Estimates, from a fitted model

Specification: ML-estimated maximum zone-centre phonon frequency of Co2CuEu2Fe2O10, 752 cm-1
Specification: ML-estimated average atomic volume of O6RhScSr2, 12.69 Å³
Specification: ML-estimated fundamental gap of Zn0.99Cu0.01O, 3.13 electron-volts
Specification: ML-estimated melting temperature of H5P, 100 K
Specification: ML-estimated enthalpy of formation of AlCo2OsV, -0.28 eV/atom
Specification: ML-estimated electron effective mass of CuGaInO4, 0.32 m_e
Specification: ML-estimated melting temperature of Hg3IO, 660 K
Specification: ML-estimated volume modulus of Hf0.97Nb0.03B0.94, 211 gigapascals